Estimated by a model fitted to DFT

Crystal & Case & Functional & Binding energy (positive if they attract) (Y_Si(-1) + Zr_Si(-1) → Y_Si–Zr_Si(-2)) [eV] \\
\hline
beta-Si3N4 & Y on Si's site next to Zr on Si's site & ML-estimated HSE06 & -0.31 \\